Output of a DFT surrogate (not calculations)

ML-DFT-r2SCAN run on a-SiO2/(P,Th)Ox/a-HfO2 (P:Th = 50:50 in the interlayer) (remark: a learned potential made the glass; this method failed a lab check; the HfO2 is largely crystalline) finished: threshold shift = -0.425 V
ML-DFT-r2SCAN run on amorphous SiO2/HfO2 with a dipole layer of Cs oxide (remark: a learned potential made the glass; this method failed a lab check; the HfO2 is largely crystalline) finished: threshold shift = -2.185 V
ML-DFT-r2SCAN run on a-SiO2/(Ra,Mg)Ox/a-HfO2 (Ra:Mg = 75:25 in the interlayer) (remark: a learned potential made the glass; this method failed a lab check; the HfO2 is largely crystalline) finished: threshold shift = -0.997 V
ML-DFT-r2SCAN run on a-SiO2/(Ce,Sm)Ox/a-HfO2 (Ce:Sm = 75:25 in the interlayer) (remark: a learned potential made the glass; this method failed a lab check; the HfO2 is largely crystalline) finished: threshold shift = -0.476 V
ML-DFT-r2SCAN run on a-SiO2/(Al,Pa)Ox/a-HfO2 (Al:Pa = 75:25 in the interlayer) (remark: a learned potential made the glass; this method failed a lab check; the HfO2 is largely crystalline) finished: threshold shift = 0.114 V
ML-DFT-r2SCAN run on amorphous SiO2/HfO2 with an oxide layer of 50% Pr and 50% Ta (remark: a learned potential made the glass; this method failed a lab check; the HfO2 is largely crystalline) finished: threshold shift = -0.326 V
ML-DFT-r2SCAN run on amorphous SiO2/HfO2 with an oxide layer of 75% W and 25% U (remark: a learned potential made the glass; this method failed a lab check; the HfO2 is largely crystalline) finished: threshold shift = -0.231 V
ML-DFT-r2SCAN run on a-SiO2/(Dy,W)Ox/a-HfO2 (Dy:W = 50:50 in the interlayer) (remark: a learned potential made the glass; this method failed a lab check; the HfO2 is largely crystalline) finished: threshold shift = -0.214 V